Estimates, from a fitted model

# ML-estimated elastic constant C12 [GPa]; ML-estimated bulk modulus B [GPa]; ML-estimated highest zone-center phonon frequency [meV]
V1.42Ru0.58, 150 227 40.0
BaF1.6Cl0.4, 33.5 52 36.7
Fe2.925Ca0.077Sr0.0041Mg0.069Al1.9Si3O12, 111 178 126
Re3Si, 241 327 43.0
VAl5, 59 106 48.3
Y3N2, 64 118 56.3
Mg0.96Sn0.04H2O2, 43.0 39.9 494
Ta0.95Re0.05, 160 210 24.4
KRbBr2 (No. 225), 5.9 14.3 14.2
Tb4Si5Fe4, 68 104 44.3
Li3Re2N2Cl11, 9.7 13.5 112
LaAsPdO6, 127 138 92.3
FePt2, 144 241 27.0
Cr0.3127In1.7723S3, 43.3 61 45.3
Nb0.3664Ta0.5496B2, 125 307 103
Mn0.37Ga0.63, 52 86 30.6
MnSn, 34.2 62 27.3
Pd0.93Rh0.07, 157 194 27.1
Mo3Sb6.12S0.88 (Im-3m), 76 119 42.6
EuCu2Ga, 49.9 61 27.1
Cs2VSbMoAs, 14.6 25.3 49.8
BaIrBr6, 12.0 17.8 29.8
Mn0.82Sn3.18, 32.3 57 21.7
TaCoNi, 183 233 40.1